MnS3O9 [No. 9] | ML-r2SCAN+U | rigidity modulus 10.1 GPa
nickel zinc oxide Ni4ZnO5 [No. 31], N replacing O, in the growth that favours it most | ML-r2SCAN with HSE06 band edges (remark: further charges may be stable) | E_form (E_F at midgap) 2.22 eV
K7Sc2In7Ge2N2O17 [No. 9] | ML-HSE06 hybrid DFT | estimated E_g 2.55 eV
Pt3Cd/ZrO2 | ML-r2SCAN meta-GGA (remark: a learned potential made the glass) | rigid work of separation 1.31 J m⁻²
ZnIn2Te3S [No. 1] | ML-r2SCAN meta-GGA | formation enthalpy -0.56 eV atom⁻¹
a-La0.4Al0.32Si0.28O0.405N0.823 | ML-r2SCAN with HSE06's shift (remark: a learned potential made the glass; this method failed a lab check) | estimated Tauc gap 3.58 eV
PtTe2/InAlP2 (001) metal-semiconductor junction | ML-r2SCAN meta-GGA | interfacial energy 0.55 J m⁻²
Tl2ZnSiS4 [No. 82] | ML-r2SCAN+rVV10 | direction-averaged phonon thermal conductivity of the isotopically pure crystal at 300 K from the Boltzmann transport equation with r2SCAN 0.47 W/(m K)
crystalline Nb3VC4 on amorphous HfO2 | ML-r2SCAN meta-GGA (remark: a learned potential made the glass) | rigid work of separation 1.47 J m⁻²
Fddd TiSi2(010) on I41/amd ScVO4(100) | ML-r2SCAN+rVV10 (remark: this method failed a lab check) | W_sep 1.25 J m⁻²
Au2InTe [P4/mmm] | ML-r2SCAN meta-GGA | formation enthalpy -0.08 eV atom⁻¹
a-Hf0.48Zr0.28Al0.24O0.283N1.065 | ML-r2SCAN+rVV10 (remark: a learned potential made the glass) | formation energy E_f -2.04 eV atom⁻¹